Surrogate-model predictions

ML-r2SCAN+rVV10 predicts that R3̄m strontium orthovanadate (011̄2) covered by P6̄2m tantalum nitride (101̄0) (remark: this method failed a lab check: work of separation) has a W_sep of 1.81 J/m2.
ML-r2SCAN+rVV10 gives P6₃/mmc niobium diselenide (0001) covered by P6₃/mmc cadmium (101̄0) a W_sep of 0.85 J/m2.
ML-r2SCAN+rVV10 gives AgMg (110) deposited on yttrium diboride (101̄1) (aluminium diboride structure) (remark: this method has passed no lab check, and failed one on pairs that react) a W_sep of 1.87 J/m2.
ML-r2SCAN+rVV10 predicts that Pm3̄m LuPd (111) covered by Pm3̄m TmIn₃ (111) has a W_sep of 2.34 J/m2.
ML-r2SCAN+rVV10 gives R3̄m RbTmO₂ (101̄4) covered by R3̄m antimony (0001) (remark: this method failed a lab check: work of separation) a W_sep of 0.33 J/m2.
ML-r2SCAN+rVV10 predicts that Cmc2₁ strontium pyroniobate (010) covered by Pnma PbBi₂S₄ (001) has a W_sep of 0.33 J/m2.
ML-r2SCAN+rVV10 predicts that Pnma SRO (010) covered by Im3̄m molybdenum (110) has a W_sep of 4.26 J/m2.
ML-r2SCAN+rVV10 predicts that P6₃mc cadmium sulfide (101̄0) covered by P4/mmm TaRu (110) (remark: this method failed a lab check: work of separation) has a W_sep of 2 J/m2.
ML-r2SCAN+rVV10 predicts that R3̄ yttrium iodide (0001) covered by F4̄3m gallium phosphide (111)B has a W_sep of 0.25 J/m2.
ML-r2SCAN+rVV10 predicts that Fm3̄m argon (110) covered by Cmc2₁ disilicon dinitride oxide (110) has a W_sep of 0.13 J/m2.
ML-r2SCAN+rVV10 predicts that P6̄2m tantalum nitride (101̄0) covered by I4/mmm La₂BiO₂ (101) has a W_sep of 2.24 J/m2.
ML-r2SCAN+rVV10 gives R3̄m boron (112̄0) covered by Im3̄m tantalum (110) (remark: this method failed a lab check: work of separation) a W_sep of 4.04 J/m2.
ML-r2SCAN+rVV10 predicts that P3̄m1 palladium thiophosphate (0001) covered by Fm3̄m diiridium phosphide (111) (remark: this method failed a lab check: work of separation) has a W_sep of 0.88 J/m2.
ML-r2SCAN+rVV10 predicts that P63/mmc Ru(0001) on I4/mcm CuAl2(211) has a W_sep of 4.58 J/m2.
ML-r2SCAN+rVV10 predicts that P2₁/c tricalcium tungstate (010) covered by P6₃/mmc hafnium (101̄1) (remark: this method failed a lab check: work of separation) has a W_sep of 2.81 J/m2.
ML-r2SCAN+rVV10 gives I4/mmm molybdenum disilicide (001) covered by P6₃/mmc magnesium (101̄0) a W_sep of 2.13 J/m2.
ML-r2SCAN+rVV10 gives Fd-3m TiW(111) [bcc (111)] on C2/c YNbO4(22-1) (remark: this method failed a lab check: work of separation) a W_sep of 2.36 J/m2.
ML-r2SCAN+rVV10 predicts that I4̄2d silver gallium sulfide (110) covered by Fm3̄m zirconium nitride (100) (remark: this method failed a lab check: work of separation) has a W_sep of 1.42 J/m2.
ML-r2SCAN+rVV10 predicts that R3̄m RbLaO₂ (0001) covered by Fd3̄m carbon (111) has a W_sep of 0.43 J/m2.
ML-r2SCAN+rVV10 predicts that P6₃/mmc SrAgP (101̄0) covered by I4₁/amd NbBO₄ (110) has a W_sep of 0.48 J/m2.
ML-r2SCAN+rVV10 gives Cmc2₁ potassium trisulfide (010) covered by P3₁21 tellurium (101̄0) a W_sep of 0.33 J/m2.
ML-r2SCAN+rVV10 gives P3̄m1 barium magnesium niobate (101̄2) covered by P6/mmm vanadium diboride (101̄2) (remark: this method failed a lab check: work of separation) a W_sep of 2.02 J/m2.
ML-r2SCAN+rVV10 gives R3m InSe(0001) on P-3m1 SrMg2Bi2(0001) a W_sep of 0.3 J/m2.
ML-r2SCAN+rVV10 predicts that cobalt aluminide (110) deposited on dititanium nitride (111) (anti-rutile structure) (remark: this method has passed no lab check, and failed one on pairs that react) has a W_sep of 3.11 J/m2.
ML-r2SCAN+rVV10 gives P6₃mc cadmium sulfide (112̄0) covered by Pnma dicobalt silicide (100) (remark: this method failed a lab check: work of separation) a W_sep of 2.08 J/m2.
ML-r2SCAN+rVV10 gives R-3c Ni3C(10-14) on P4/mcc TaTe4(110) a W_sep of 2.11 J/m2.
ML-r2SCAN+rVV10 gives F-43m GaN(110) on R-3m Bi2Te3(0001) a W_sep of 0.35 J/m2.
ML-r2SCAN+rVV10 predicts that R3̄m NaInSe₂ (101̄4) covered by Pm3̄m ScPt₃ (110) (remark: this method failed a lab check: work of separation) has a W_sep of 1.85 J/m2.
ML-r2SCAN+rVV10 predicts that R3̄m Ca₂AsI (101̄4) covered by Pnma YCuS₂ (100) has a W_sep of 0.49 J/m2.
ML-r2SCAN+rVV10 predicts that P4/nmm praseodymium oxybromide (001) covered by Pnma Sr₂Sn (001) has a W_sep of 0.36 J/m2.
ML-r2SCAN+rVV10 gives Fd-3m LaPt2(111) on Fm-3m Pb(111) a W_sep of 1.93 J/m2.
ML-r2SCAN+rVV10 gives R3̄m RbTbSe₂ (101̄4) covered by P6₃/mmc thulium (0001) (remark: this method failed a lab check: work of separation) a W_sep of 1.33 J/m2.